Estimated by a model fitted to DFT

Q: What does ML-estimated DFT-HSE06 give for interstitial vanadium diffusion in cubic GaP in F-43m, cubic (zinc-blende, charge state +4)?
A: The migration barrier is 1.94 eV.

Task: estimate the estimated DFT-HSE06 result for a S–Y defect pair (SO–YZr) in monoclinic ordered Hf0.5Zr0.5O2 in Pc, monoclinic (alloy in an ordered configuration).
Answer: association energy (positive = bound) for (S_O-Y_Zr)^{-1} formed from S_O^{0} + Y_Zr^{-1} 0.07 eV

Task: estimate the ML-DFT-r2SCAN result for Ga_i diffusion in cubic In2O3 in Ia-3, cubic (bixbyite, charge state +1).
Answer: migration barrier 1.09 eV

Q: What does ML-predicted DFT-HSE06 give for an I–Li defect pair (IO–LiCe) in ceria (CeO2)?
A: The association energy (positive = bound) for neutral pair from neutral constituents is 5.18 eV.